{"compound": "Mo10W5Se24 (molybdenum tungsten selenide)", "space_group": "#71", "method": "ML-HSE06 hybrid DFT", "predicted band gap E_g [eV]": 1.21}
{"compound": "BiSeS", "space_group": "#36", "method": "ML-HSE06 hybrid DFT", "predicted band gap E_g [eV]": 1.22}
{"compound": "RbOsB2O6", "space_group": "#148", "method": "ML-HSE06 hybrid DFT", "predicted band gap E_g [eV]": 2.52}
{"compound": "Ba3PuTi2O9 (barium plutonium titanium oxide)", "space_group": "#164", "method": "ML-HSE06 hybrid DFT", "predicted band gap E_g [eV]": 2.89}
{"compound": "Sn2Ge4PtO10", "space_group": "#43", "method": "ML-HSE06 hybrid DFT", "predicted band gap E_g [eV]": 2.13}
{"compound": "ordered inverse spinel MnMg2O4", "method": "ML-HSE06 hybrid DFT", "predicted band gap E_g [eV]": 4.12}
{"compound": "LaYMgO4 (lanthanum yttrium magnesium oxide)", "space_group": "#164", "method": "ML-HSE06 hybrid DFT", "predicted band gap E_g [eV]": 4.79}
{"compound": "Ag2PbIrBr8 (silver lead iridium bromide)", "space_group": "#10", "method": "ML-HSE06 hybrid DFT", "predicted band gap E_g [eV]": 0.00}